However they are worded, all statements below give machine-learned estimates of the named method's results, not calculations or measurements. Some random noise has been added.

For the zinc interstitial in the interfacial region of GdSi2/Ge(111) (remark: an idealized interface), we find the ML-r2SCAN segregation energy (final minus initial energy as the dopant leaves the semiconductor interior for the best interface site) to be about -2.6 eV.
For a substitutional indium atom at the Si(001) face beneath a layer of WSi2 (remark: an idealized interface), we find the ML-r2SCAN interfacial segregation energy (energy at the preferred interface site, taking the semiconductor interior as zero) to be -1.2 eV.
The short answer is that the ML-r2SCAN best-site segregation energy for the chlorine interstitial at an interface site in the Zr0.9Y0.1O1.95/Si(001) stack (remark: an idealized interface; a learned potential made the glass) is -2.7 eV.
The short answer is that the ML-r2SCAN energy of segregation (dopant at the optimal interface site minus dopant in the semiconductor) for one platinum atom in an interstitial position where Pd (fcc) meets Si(110) (remark: an idealized interface) is -2.6 eV.
